Machine-learning estimates, not calculations

InP(110) with a NiAs(10-10) overlayer by estimated r²SCAN+rVV10 (remark: this method failed a lab check: work of separation) -> work of separation per unit area 0.9 J/m^2
SiC2N4(110) with a Hf5Al3N(10-10) overlayer by estimated r²SCAN+rVV10 (remark: this method failed a lab check: work of separation) -> work of separation per unit area 0.7 J/m^2